Estimated by a model fitted to DFT

hcp Os(0001)/cubic Cu3NbS4(110) was studied in surrogate r²SCAN+rVV10 (remark: this method failed a lab check: work of separation), where its work of interfacial separation equals 1.66 J/m2. orthorhombic Y3Ge5(001)/trigonal Ti2O(01-11) was studied in surrogate r²SCAN+rVV10, where its work of interfacial separation equals 2.44 J/m2.